formula	symmetry	system	theory	result
CaLiMoO$_{6}$Y	Pc, no. 7	-	ML-r²SCAN	modulus of rigidity 56 GPa
Hf3Si2	P4/mbm	-	ML-r²SCAN	electrical resistivity at 300 K 31.4 μΩ-cm
Na3TlY4Se2S6	R-3m	at 300 K	ML-r²SCAN	lattice thermal conductivity κ$_{l}$ in the absence of isotopic disorder 2.05 W/m-K
Ca$_{4}$Na$_{3}$O$_{21}$Sb$_{3}$Sn$_{3}$Zn$_{2}$(001)	P$\bar{1}$, no. 2	from the bulk band edges	ML-r²SCAN	ionisation energy 5.87 eV